Predictions of a model fitted to DFT (not first-principles results).

[ML-r2SCAN+U+rVV10] VBrCl (P3m1): m_e* = 4.3 mₑ
[ML-r2SCAN+rVV10] glassy Si₀.₄₂C₀.₃₃N₀.₀₅H₀.₂ (ρ = 2.048 g/cm³) (remark: a learned potential made the glass): energy of formation = 0.08 eV per atom
[ML-r²SCAN] CuZn₂GaSe₄ (301) (I-42m, No. 121): surface energy σ = 0.47 J/m2
[ML-r²SCAN] KCo₂Te₂ (101) (I4/mmm, No. 139): WF = 3.87 eV
[ML-PBE0] K₂GeTe₄ (P2₁/c, No. 14): predicted electronic band gap = 2.28 eV
[ML-r2SCAN+rVV10] VBTe₅ in bilayer form (remark: this method failed a lab check): work of adhesion (W_ad) = 0.324 J/m2
[ML-r2SCAN+rVV10] Zr₂As₂Te (P-3m1, No. 164): B_0 = 69 GPa
[ML-r²SCAN] Ca₂AlZnSi₂B₂ (P-3m1, No. 164): shear elastic modulus = 60 GPa